# Predictions of a model fitted to DFT for materials that may not exist

crystal & theory & interface energy [J/m²] \\
\hline
Pt3Ga on c-BN(001) & ML-r2SCAN & 4.15 \\